Estimated by a model fitted to DFT

## Nb₅N₆ (101̄0) grown on Bi₂Ir₂O₇ (100)
estimated r²SCAN+rVV10 results
work of separation: 3.31 J/m2

## KI (100) grown on Cs₂PtC₂ (112̄0)
estimated r²SCAN+rVV10 results
work of separation: 0.42 J/m2